Surrogate-model predictions for possibly hypothetical materials (not first-principles results):

Calculations on Na4RuInO6 (space group C2) with ML-DFT-r2SCAN yield a hole mass of 9.9 m_e.

With ML-DFT-r2SCAN, we obtain for MnLaPO (space group R-3m) a hole mass of 1.51 m_e.

With ML-DFT-r2SCAN, we obtain for SrKF3 (space group Pm-3m) a hole mass of 3.4 m_e.

Calculations on Be7Zn7Se10S4 (space group Cc) with ML-DFT-r2SCAN yield a hole mass of 0.72 m_e.

With ML-r²SCAN+rVV10, we obtain for C10H4CdMnO4Se (space group P-1) a hole mass of 20.2 m_e.

Calculations on AuNi2Mg2LaO9 (space group P-1) with ML-r²SCAN+U yield a hole mass of 2.96 m_e.

With ML-DFT-r2SCAN, we obtain for RbInMo2O8·2H2O (space group P-1) a hole mass of 9.5 m_e.

With ML-r²SCAN+rVV10, we obtain for HgO4F (space group I4/m) a hole mass of 4.4 m_e.

With ML-r²SCAN+rVV10, we obtain for Rb2CuO2Cl4 (space group I4/mmm) a hole mass of 3.8 m_e.

Calculations on ZnMn2Br6 (space group C2/m) with ML-r²SCAN+U+rVV10 yield a hole mass of 2.18 m_e.

With ML-r²SCAN+rVV10, we obtain for IS2 (space group P21) a hole mass of 1.28 m_e.

With ML-DFT-r2SCAN, we obtain for CaCu2O3 (space group Cmmm) a hole mass of 1.04 m_e.

Calculations on BaKP3O9 (space group Pnma) with ML-DFT-r2SCAN yield a hole mass of 11.6 m_e.

With ML-DFT-r2SCAN, we obtain for V6Ca2Cu4O21 (space group P1) a hole mass of 16.3 m_e.

Calculations on Cs8OI3Br3 (space group R-3m) with ML-r²SCAN+rVV10 yield a hole mass of 16.4 m_e.

With ML-DFT-r2SCAN, we obtain for InAsS3 (space group Cm) a hole mass of 0.92 m_e.

Calculations on Ge8H10CdClN5O2S2 (space group P21) with ML-r²SCAN+rVV10 yield a hole mass of 4.9 m_e.

With ML-r²SCAN+rVV10, we obtain for ZnCs2Se2 (space group Ibam) a hole mass of 2.45 m_e.

Calculations on nepheline (K0.25Na0.75AlSiO4) with ML-DFT-r2SCAN yield a hole mass of 9.3 m_e.

Calculations on C2H6BrN5O4 (space group P-1) with ML-r²SCAN+rVV10 yield a hole mass of 10.0 m_e.

Calculations on C13H12Br2N4OSe (space group P-1) with ML-r²SCAN+rVV10 yield a hole mass of 7.7 m_e.

With ML-DFT-r2SCAN, we obtain for ordered Ba0.75Ca2.25AlO4F (space group P422) a hole mass of 2.33 m_e.

Calculations on TlCsBr3 (space group R-3) with ML-r²SCAN+rVV10 yield a hole mass of 0.62 m_e.

Calculations on CdSnSe3 (space group P-3) with ML-DFT-r2SCAN yield a hole mass of 0.89 m_e.